Estimates, from a fitted model

Columns: ML-estimated total thermal conductivity [W m⁻¹ K⁻¹]; ML-estimated volume per atom [Å³/atom]
Eu2Si0.6Ge0.4 (No. 62): 0.9, 30.8
Li3Fe3PdF14: 2.8, 11.44
Tl2Se3 (thallium(III) selenide): 0.54, 28.1
NbSbRh: 5.9, 18.56
Li3Bi2I6Br3: 0.35, 33.6
EuNNi: 7.9, 15.45
Li0.83Ag0.17InSe2: 2.2, 25.2
Ag2HoInSe4: 0.54, 24.9
ScBr0.783Cl0.087O0.1 (Fm-3m): 1.2, 23.1
Ba2.5La0.001F0.5: 3.3, 52.2
Pb3WO6: 1.0, 16.69
STiBi: 4.2, 21.3
Sn0.97Cd0.03Te: 3.2, 31.7
NiBi2: 18, 23.3
Ni2Ge (dinickel germanide): 22, 11.61
Eu2MgMn2Ge4: 1.9, 20.3
AgAl5S8 (No. 227): 2.6, 18.55
CaSc2(SeO3)4: 1.8, 15.19
Yb0.9Gd0.1As: 2.1, 23.8
CuSbSCl2: 1.0, 22.1
Cd0.42Ba0.58F2: 1.8, 16.24
PClO: 3.2, 22.6
Nd2Ir2Se7: 2.0, 21.7
PbPt2S3: 2.7, 20.5
LaPbSe (No. 186): 7.3, 29.2
Ga1.99Ge0.01O3: 13, 10.42
Dy3AlCoSe7: 1.0, 23.0
YPb: 23, 28.1
InCl3: 1.7, 26.5
LaCoS: 4.8, 19.89
Ge2MnO6: 13, 9.52
Rb2CuCl2I2: 0.62, 34.3